Task: estimate the ML-r²SCAN+rVV10 result for NaLiNpCdBr8 (space group P-31c).
Answer: predicted E_g 1.6 eV

Q: What does ML-r2SCAN give for Ti6Ge (space group C2/m, No. 12)?
A: The predicted E_g is 0.0 eV.